Y₄Si₃S₈ in I4/mmm by ML-GGA-PBEsol -> bulk modulus 79 GPa
ScHfTaO₆ in P321 by ML-GGA-PBEsol -> bulk modulus 198 GPa
Cs3Bi7Te12 in Cm by ML-r2SCAN+rVV10 -> bulk modulus 25 GPa
Sr3Bi2Te in Cmcm by ML-r²SCAN -> bulk modulus 33 GPa
Hf₃Re₂RuSi₂B in Amm2 by ML-r²SCAN -> bulk modulus 237 GPa
ErNi₂Ge₂ in I4/mmm by ML-r²SCAN -> bulk modulus 134 GPa
B₂O₃ in R3̄c by ML-r2SCAN+U -> bulk modulus 59 GPa
TiPt6Sb in R-3m by ML-r²SCAN -> bulk modulus 217 GPa
ThTe₂PdO₁₀ in C2/c by ML-r²SCAN -> bulk modulus 126 GPa
AuPd₄Ga₃ in P4/mmm by ML-r²SCAN -> bulk modulus 159 GPa
Ga₁₀Fe₇Te₃AsP₇N₇ in P1̄ by ML-r²SCAN -> bulk modulus 79 GPa
Lu₄NiCu₂Zn in I4mm by ML-r²SCAN -> bulk modulus 86 GPa
YRh₃Sn₂ in P6mm by ML-r²SCAN -> bulk modulus 143 GPa
Bi₁₂WSb₁₁Te₃₆ in P1 by ML-r2SCAN+rVV10 -> bulk modulus 26 GPa
SrGeOS in Pbcm by ML-r²SCAN -> bulk modulus 42 GPa
BaSr₂Al₆O₁₂ in P6̄ by ML-r²SCAN -> bulk modulus 136 GPa